Rough figures, taken from calculations and perturbed at random.

Within approximate PBE0, the transition level above valence band (0/-1) for the Mg-Li pair ($\mathrm{Mg_{Zn}}$–$\mathrm{Li_{Zn}}$) in wurtzite zinc monoxide (#186) comes to 0.1 eV.
Turning to Lu on Hf's site next to Ti on Hf's site in monoclinic HfO2 (P21/c), the approximate r²SCAN transition level above valence band (-2/-3) amounts to about 4.86 eV.
Approximate PBE0 puts the transition level above valence band (+1/0) for the Ti-Be pair ($\mathrm{Ti_{Ga}}$–$\mathrm{Be_{Ga}}$) in monoclinic gallium sesquioxide at about 0.74 eV.
In the approximate PBE0 description of the F-Nb pair ($\mathrm{F_{i}}$–$\mathrm{Nb_{Zr}}$) in monoclinic zirconium(IV) oxide (remark: Nb_Zr–F_i can rearrange into a lower defect), the transition level above valence band (+1/0) is about 0.8 eV.
Using approximate PBE0, we find that the transition level above valence band (-2/-3) for a vacancy of Al next to a vacancy of O in α-Al2O3 (R-3c) (remark: the host may rearrange around v_Al–v_O(-3)) is 6.28 eV.
With exchange and correlation described by approximate PBE0, the transition level above valence band (-1/-3) for the La-Ge pair ($\mathrm{La_{Zr}}$–$\mathrm{Ge_{Zr}}$) in monoclinic zirconium(IV) oxide is 4.78 eV.
Within approximate PBE0, the transition level above valence band (+2/+1) for the Ti-La pair ($\mathrm{Ti_{Zr}}$–$\mathrm{La_{Zr}}$) in monoclinic zirconium(IV) oxide (#14) (remark: the host may rearrange around La_Zr–Ti_Zr(+1); the host may rearrange around La_Zr–Ti_Zr(+2)) comes to about 0.8 eV.
Going by approximate HSE, the transition level above valence band (0/-1) for the vacancy-Na pair ($\mathrm{Va_{Mg}}$–$\mathrm{Na_{Mg}}$) in MgO (magnesium monoxide) (#225) should be about 0.44 eV.
Approximate r²SCAN puts the transition level above valence band (0/-2) for Si on Y's site next to interstitial H in cubic Y2O3 (Ia-3) (remark: Si_Y–H_i(-2) has rearranged away from the named sites) at about 4.80 eV.
Note that the approximate HSE transition level above valence band (+5/+3) for the N-Ca pair ($\mathrm{N_{O}}$–$\mathrm{Ca_{Zr}}$) in m-zirconium(IV) oxide (remark: Ca_Zr–N_O(+5) may not be converged) is 0.13 eV.
For the transition level above valence band (+1/-1) for the H-In pair ($\mathrm{H_{i}}$–$\mathrm{In_{Ga}}$) in zinc blende gallium monoarsenide (#216), the approximate r²SCAN value is 0.8 eV.
According to approximate r²SCAN, the transition level above valence band (+1/0) for the N-As pair ($\mathrm{N_{O}}$–$\mathrm{As_{Si}}$) in alpha-quartz silicon(IV) oxide equals 0.74 eV.
The transition level above valence band (0/-2) that approximate HSE assigns to the Hf-C pair ($\mathrm{Hf_{Al}}$–$\mathrm{C_{Al}}$) in alpha-aluminum(III) oxide (remark: C_Al–Hf_Al(0) has rearranged away from the named sites; C_Al–Hf_Al(-2) has rearranged away from the named sites) is about 5.71 eV.
For the transition level above valence band (0/-1) for the Mn-Cd pair ($\mathrm{Mn_{Ga}}$–$\mathrm{Cd_{Ga}}$) in wurtzite gallium mononitride, the approximate HSE value is 0.7 eV.
Property: transition level above valence band (+1/-1); system: the P-Hf pair ($\mathrm{P_{Si}}$–$\mathrm{Hf_{Si}}$) in β-trisilicon tetranitride; approximate r²SCAN value: 3.06 eV.
